Estimated by a model fitted to DFT

{"compound": "3C-silicon carbide", "space_group": "F-43m, cubic", "system": "Mg interstitial migration, 2+ charge state", "method": "surrogate r2SCAN meta-GGA", "migration barrier [eV]": 2.53}
{"compound": "ZrSiO4", "space_group": "I41/amd", "system": "Cu on Zr's site next to interstitial vanadium (V, which isn't a vacancy)", "method": "ML-HSE06 hybrid DFT", "remark": "shallow levels aren't counted", "trap depth Ec − Et (+1/0) [eV]": 3.98}
{"compound": "zinc selenide", "system": "Hf substituting for Zn complexed with W substituting for Zn", "method": "ML-HSE06 hybrid DFT", "complex binding energy for (Hf_Zn-W_Zn)^{+4} formed from Hf_Zn^{+2} + W_Zn^{+2} (positive means attraction) [eV]": -1.23}
{"compound": "m-hafnia", "system": "B substituting for Hf complexed with Na substituting for Hf", "method": "surrogate HSE06 hybrid DFT", "remark": "shallow levels aren't counted", "trap level Et − Ev (0/−1) [eV]": 0.96}
{"compound": "cubic carbon", "space_group": "Fd-3m, cubic", "system": "substitutional O impurity complexed with a Fe interstitial", "method": "ML-estimated HSE06 hybrid DFT", "complex binding energy for (O_C-Fe_i)^{+2} formed from O_C^{+1} + Fe_i^{+1} (positive means attraction) [eV]": 1.37}
{"compound": "aluminum nitride", "system": "Ge interstitial migration, 2- charge state", "method": "ML-predicted r2SCAN meta-GGA", "migration barrier [eV]": 1.66}
{"compound": "wurtzite beryllium oxide", "space_group": "P63mc, hexagonal", "system": "Mo interstitial migration, 4+ charge state", "method": "ML-estimated r2SCAN meta-GGA", "migration barrier [eV]": 2.39}
{"compound": "ZnO", "space_group": "P63mc", "system": "K migration by the vacancy mechanism, wurtzite, on Zn's site, paired with a vacancy of Zn, charge -3", "method": "ML-HSE06 hybrid DFT", "migration barrier [eV]": 1.52}